Estimated by a model fitted to DFT

formula & symmetry & system & theory & remark & result \\
\hline
monoclinic HfO2 & - & Re on Hf's site next to Sr on Hf's site & ML-estimated HSE06 & - & charge-conserving binding energy for Re_Hf(+3) + Sr_Hf(-2) → Re_Hf–Sr_Hf(+1) 1.67 eV \\
monoclinic ZrO2 & - & B on Zr's site next to interstitial Mn & estimated HSE06 & shallow levels aren't counted & E(+1/0) − E_VBM 2.9 eV \\
SiC & P63mc & vanadium migration by the vacancy mechanism, 4H, on Si's site, paired with a vacancy of Si, charge +2 & ML-predicted DFT (r2SCAN) & - & migration barrier 4.88 eV \\